| compound | symmetry | functional | result |
|---|---|---|---|
| ordered NaIn0.5Al0.5Se2 | I-4 | ML-r²SCAN | electronic permittivity by r2SCAN 4.61 |
| ordered Ba1.5Ca1.5NiRuO6 | P21/c | ML-HSE | electronic permittivity 4.95 |
| Na2Sr3PaS6 | C2/m | ML-r2SCAN and r2SCAN+rVV10 | electronic permittivity 4.44 |
| sodium germanate (Na2GeO3) | P-4m2 | ML-r²SCAN | electronic permittivity 2.61 |
| LiLaMo2O8 | I-4 | ML-r²SCAN | electronic permittivity by r2SCAN 3.98 |
| Sr2O3 | R-3 | ML-HSE | electronic permittivity 2.98 |
| C17H9ClO3 | P-1 | ML-HSE | electronic permittivity 3.24 |
| ordered CaHg0.5Zn0.5S2 | I-42m | ML-r2SCAN and r2SCAN+rVV10 | electronic permittivity 4.95 |
| TaOSCl7 | Pnma | ML-r²SCAN | electronic permittivity by r2SCAN 3.14 |
| Rb5Y5O13 | Ama2 | ML-PBEsol+U | electronic permittivity 3.39 |
| ordered Cs0.5K0.5TaTlVO6 | C2 | ML-r²SCAN | electronic permittivity 4.04 |
| sodium oxalate (Na2C2O4) | Pbam | ML-HSE | electronic permittivity 2.30 |
| Cs2AcPuO6 | Fm-3m | ML-r2SCAN+U and HSE06 | electronic permittivity 4.21 |
| PbO | P212121 | ML-r2SCANh | electronic permittivity 5.89 |
| CsAs(PO4)2 | C2/m | ML-r²SCAN | electronic permittivity 2.70 |
| Ca3ZnSe4O16 | P2 | ML-r²SCAN | electronic permittivity by r2SCAN 2.98 |
| Sb4F2TeSeAs2 | Cm | ML-HSE06+D3 | electronic permittivity 15.4 |
| Ta7NbZn4O24 | P3c1 | ML-HSE | electronic permittivity 4.62 |
| LiFeSi2O6·H2O | P1 | ML-HSE | electronic permittivity 2.90 |
| TiHf2O6 | P42/mnm | ML-HSE06, on the structure from r2SCANh | electronic permittivity in HSE06 4.71 |
| barium tetrahydroaluminate (BaAl2H8) | P4/mnc | ML-r²SCAN | electronic permittivity 3.74 |
| barium selenide (BaSe) | Immm | ML-r²SCAN | electronic permittivity by r2SCAN 4.69 |
| Li6Pb3VGe2O12 | P1 | ML-HSE06, on the structure from r2SCAN+U | electronic permittivity 3.77 |
| SrGe2(BO3)2 | R-3 | ML-HSE | electronic permittivity 3.10 |